Estimates for ideal, clean interfaces

| Crystal | Theory | Remark | Interfacial work of separation [J/m²] |
|---|---|---|---|
| film of YGe3(001) [Cmcm] on V8N(100) [P42/mnm] | ML-estimated r2SCAN+rVV10 | - | 3.5 |
| P4/nmm TmOI(001) on R-3m MgCN2(11-20) | ML-estimated r2SCAN+rVV10 | - | 0.2 |
| Pm-3n V3Si(110) on I4/mmm Ca4Bi2O(001) | ML-estimated r2SCAN+rVV10 | this method failed a lab check: work of separation | 1.4 |
| film of Pd3S(110) [Cmcm] on copper gallium sulfide (110) [I-42d] | ML-estimated r2SCAN+rVV10 | this method failed a lab check: work of separation | 1.4 |
| Fm-3m TiN(100) on R-3m B6O(10-11) | ML-estimated r2SCAN+rVV10 | this method failed a lab check: work of separation | 2.2 |
| film of molybdenum(100) [Im-3m] on LaGa2(0001) [P6/mmm] | ML-estimated r2SCAN+rVV10 | - | 3.7 |
| Pca21 HfO2(100) on Pcca BiGaO3(100) | ML-estimated r2SCAN+rVV10 | - | 2.1 |
| film of lead chloride (001) [Pnma] on aluminum antimonide (111)A [F-43m] | ML-estimated r2SCAN+rVV10 | - | 0.9 |
| Fm-3m InTe(110) on P21/m ZrSe3(001) | ML-estimated r2SCAN+rVV10 | this method failed a lab check: work of separation | 0.3 |
| P63/mmc Cd(0001) on I4/m Zr5Te4(110) | ML-estimated r2SCAN+rVV10 | - | 0.9 |
| film of zirconia(100) [P42/nmc] on cesium dichloroiodide (10-11) [R-3m] | ML-estimated r2SCAN+rVV10 | - | 0.8 |
| Cmcm LaRh(010) on R-3c InBO3(10-14) | ML-estimated r2SCAN+rVV10 | this method failed a lab check: work of separation | 1.5 |
| Fm-3m ScS(100) on Cmcm YSi(010) | ML-estimated r2SCAN+rVV10 | - | 1.5 |
| Pnma BaCO3(001) on P63/mmc GaS(0001) | ML-estimated r2SCAN+rVV10 | - | 0.3 |
| film of nickel monoaluminide (110) [Pm-3m] on gadolinium scandate (001) [Pnma] | ML-estimated r2SCAN+rVV10 | this method failed a lab check: work of separation | 1.7 |
| film of gold(100) [Fm-3m] on yttrium hexaboride (110) [Pm-3m] | ML-estimated r2SCAN+rVV10 | - | 2.3 |